Neural-network predictions (not first-principles results)

With ML-r²SCAN with HSE06 band edges, we obtain for Pd in contact with AlGaN2(0001) (remark: this method failed a lab check) an electron barrier of 2.3 eV.

Calculations on a dilute Mn solute in Zr in P6/mmm with ML-DFT-r2SCAN yield a heat of solution from its element of 0.4 eV.

With ML-r²SCAN with HSE06's shift, we obtain for amorphous 92.7HfO2·4.2Sc2O3·3.1SiO2 (remark: a learned potential made the glass; this method failed a lab check) a predicted Tauc gap of 5.5 eV.

With ML-r²SCAN+rVV10, we obtain for the single-layer WSi2N4/Zn(10-10) interface a unrelaxed work of separation of 0.3 J/m².

Calculations on SrNbWO6 in P21/m with ML-DFT-r2SCAN (remark: without LO-TO splitting) yield a highest zone-center phonon frequency of 853 cm⁻¹.

Calculations on interstitial F (F_i) diffusion in FrFeCu2Ni2F12 in P4/mmm (ion charge: -1, path: the easiest) with ML-HSE06 on a learned potential's paths yield a migration barrier of 0.4 eV.

With ML-DFT-r2SCAN, we obtain for CaU6Al5GaSi7 in Cmcm a formation energy of -0.4 eV per atom.

With ML-DFT-r2SCAN, we obtain for amorphous Zr48N15Sc37 (remark: a learned potential made the glass) a formation energy of -0.4 eV/atom.

Calculations on the Ge_Mg–Mg_Ge double antisite in Mg14ZnNi9Ge9 in P-42m (charge: 0) with ML-DFT-r2SCAN yield an energy to exchange two nearby atoms of 0.8 eV.

Calculations on Ac2Mg3Ge3P8 in P-1 (at 300 K) with ML-DFT-r2SCAN yield an isotopically pure lattice thermal conductivity of 2.0 W/(m K).

Calculations on Cu3Ag3Ta2Te8 in R3m (temperature: 300) with ML-DFT-r2SCAN yield a mean lattice thermal conductivity with one isotope of each element at 300 K by the Boltzmann equation in r2SCAN of 1.9 W/(m K).

Calculations on BaMnAlFe2F12 in P21 (calculated at 300 K) with ML-r²SCAN+U yield an isotopically pure lattice thermal conductivity of 1.3 W/(m K).

With ML-r²SCAN+rVV10 with HSE06 band edges, we obtain for Mg(0001) deposited on RhF3(01-12) (remark: this method failed a lab check) an electron barrier of 1.4 eV.

Calculations on Pu2B4Pd3 in P2/m with ML-DFT-r2SCAN yield a shear modulus of 78 GPa.

With ML-r²SCAN with HSE06's shift, we obtain for amorphous Ge41Sb23Se36 (remark: a learned potential made the glass; this method failed a lab check) a predicted Tauc gap of 0.5 eV.

Calculations on TaO2(100)/HfB2(0001) with ML-r²SCAN+rVV10 (remark: this method failed a lab check) yield a work of separation of 3.4 J/m².

Calculations on Zr3GeO8(001)/YB2(10-11) with ML-r²SCAN+rVV10 (remark: this method failed a lab check) yield a work of separation of 2.3 J/m².

Calculations on C4H16Mn2N2O14P2 in P21/c with ML-PBEsol+U, on the structure from r²SCAN+U yield an electronic permittivity of 2.7.

With ML-DFT-r2SCAN, we obtain for a (11-21)-oriented surface of BaYAsPPd2 in P6/mmm a surface energy of 0.9 J/m².

With ML-r²SCAN+rVV10, we obtain for the (110) surface of Y5InTe4 in I4/m a work function of 3.0 eV.

Calculations on TaAl3 in contact with InAlAs2(110) with ML-r²SCAN with HSE06 band edges (remark: this method failed a lab check) yield an electron barrier of 0.4 eV.

With ML-r²SCAN+rVV10, we obtain for ZnAg4Te12Mo2Pt in C2 a bulk modulus of 30 GPa.

Calculations on the (011) surface of ScCr5B2 in Immm with ML-DFT-r2SCAN yield a work function of 3.7 eV.

With ML-r²SCAN+rVV10, we obtain for amorphous 69.5SiO2·13.7ZnO·11.6CaO·5.3Al2O3 (remark: a learned potential made the glass) a density of 2.7 g/cm³.

Calculations on KVO3 (potassium metavanadate) in P21/m with ML-DFT-r2SCAN yield a mean electron effective mass of 5 electron masses.

With ML-r²SCAN+rVV10, we obtain for amorphous Ta44Si21Mg18B17 oxide (remark: a learned potential made the glass) a Young's modulus of 81 GPa.

With ML-r²SCAN+rVV10, we obtain for a (010)-oriented surface of Bi3Y2Te2 in C2/m a surface energy of 0.6 J/m².

With ML-DFT-r2SCAN, we obtain for the a-SiO2/a-HfO2 interface with P–Ag oxide interlayer (cation ratio 75:25) (remark: a learned potential made the glass; this method failed a lab check; the HfO2 is largely crystalline) a threshold shift of -0.79 V.

With ML-DFT-r2SCAN, we obtain for Mo3Ge2 in P321 a plasma frequency of 2.9 eV.

With ML-DFT-r2SCAN, we obtain for MgIr2Pd in I-4 a plasma frequency of 3.1 eV.

With ML-r²SCAN+rVV10, we obtain for Mg3In2P4 in C2/c a mean lattice thermal conductivity with one isotope of each element at 300 K by the Boltzmann equation in r2SCAN of 1.5 W/(m K).

Calculations on R-3c Zr3O(0001) on F-43m SiC(110) with ML-r²SCAN+rVV10 with HSE06 band edges (remark: this method failed a lab check) yield an electron barrier of 0.5 eV.